ML estimates for real and hypothetical materials (not calculations).

We ran ML-hybrid DFT (HSE06) on PbLaO2(ClO3) (Cm) and found that its predicted minimum direct band gap with spin-orbit coupling is 2.6 eV.